Machine-learning estimates, not calculations

[estimated HSE06] polar orthorhombic HfO2, O atom at an interstitial site beside La at a Hf site: complex binding energy for total charge -3 = 0.37 eV
[ML-HSE06] wurtzite AlN, carbon interstitial beside magnesium in place of one aluminum atom (remark: shallow levels aren't counted): transition level above valence band (-2/-3) = 4.49 eV
[surrogate r2SCAN] Al2O3, -1 state of N_int, corundum: rate-limiting migration barrier = 1.77 eV
[ML-estimated HSE06] h-BN (P63/mmc), Sc at a B site paired with a Na atom at an interstitial site: energy released by the reaction Sc_B(0) + Na_i(0) → Sc_B–Na_i(0) = 2.02 eV
[estimated r2SCAN] ZnSe (F-43m), Hf migration by the vacancy mechanism, zinc-blende, on Zn's site, paired with a vacancy of Zn, charge -2: long-range migration barrier = 1.75 eV
[ML-predicted HSE06] germanium, Zn on the Ge sublattice in the first coordination shell of the Al-on-Ge substitution: defect-pair binding energy for Al_Ge(-1) + Zn_Ge(-2) + h⁺ → Al_Ge–Zn_Ge(-2) = -0.41 eV
[ML-HSE06] 4H-SiC, Cd_Si-O_C pair: reaction energy gain for Cd_Si(-2) + O_C(+2) → Cd_Si–O_C(0) = 3.47 eV
[ML-predicted HSE06] B4 ZnO, 1NN complex of a single Hf atom replacing Zn with the Nb_Zn substitutional defect (remark: shallow levels aren't counted): location of ε(+4/+3) above the valence band edge = 1.13 eV
[surrogate HSE06] monoclinic ZrO2, substitutional N on the O sublattice paired with interstitial K (remark: shallow levels aren't counted): +6/+5 level, VBM-referenced = 0.81 eV
[ML-HSE06] anatase TiO2, Mg_Ti-Sc_Ti complex: binding energy (positive if they attract) (Mg_Ti(+1) + Sc_Ti(0) → Mg_Ti–Sc_Ti(+1)) = 0.55 eV
[surrogate HSE06] hexagonal GaN, extra, interstitial fluorine atom beside strontium replacing a gallium atom (remark: shallow levels aren't counted): E(-1/-2) − E_VBM = 1.35 eV
[ML-estimated HSE06] β-Ga2O3, P on the O site paired with a Cr atom at an interstitial site: pair binding energy at total charge +5 = -0.96 eV
[estimated HSE06] molybdenite (MoS2) (P63/mmc), Re at a Mo site paired with a F interstitial (remark: shallow levels aren't counted): transition level above valence band (0/-1) = 1.37 eV
[surrogate HSE06] silicon, Cu_i defect paired with the Cr_i defect at nearest-neighbour distance: binding energy (attraction positive) for Cr_i(+1) + Cu_i(+1) → Cr_i–Cu_i(+2) = -0.09 eV
[ML-estimated HSE06] rhombohedral LaAlO3, vacancy of O next to interstitial Co (remark: shallow levels aren't counted): transition level above valence band (+2/+1) = 3.49 eV
[ML-r2SCAN] InGaZnO4 (P2/m), Ta_int^+2, ordered crystalline: rate-limiting migration barrier = 1.05 eV
[ML-estimated HSE06] rutile SnO2, magnesium atom occupying a tin site next to a zirconium atom occupying a tin site: binding energy, neutral complex from neutral partners = 0.56 eV
[surrogate HSE06] hexagonal La2O3, V_La-K_i pair: energy lowering upon pairing, v_La(0) + K_i(+1) → v_La–K_i(+1) = 1.28 eV
[estimated HSE06] zinc-blende GaSb (F-43m), V_Sb-C_i pair: stabilization energy of the pair in v_Sb(-1) + C_i(0) → v_Sb–C_i(-1) = 2.06 eV
[surrogate HSE06] Si2N2O (Cmc21), interstitial Be next to interstitial Cl (remark: shallow levels aren't counted): ε(+1/-1) measured down from the conduction band edge = 2.1 eV
[estimated r2SCAN] zinc-blende CdTe, interstitially diffusing N in charge state -2: long-range migration barrier = 1.15 eV
[ML-estimated HSE06] diamond, Ga_C-S_C pair: binding energy (positive if they attract) (Ga_C(-1) + S_C(+1) → Ga_C–S_C(0)) = 1.26 eV
[ML-predicted HSE06] SiGe, ordered as zinc blende (the real alloy is random), nearest-neighbour pair of the Cr_i defect and one F atom in an interstitial position (remark: shallow levels aren't counted): transition level above valence band (+1/0) = 0.41 eV
[ML-estimated HSE06] alpha-quartz SiO2 (P3221), substitutional C on the O sublattice paired with Ca replacing a Si atom: binding energy (Fermi level at mid-gap) = 2.52 eV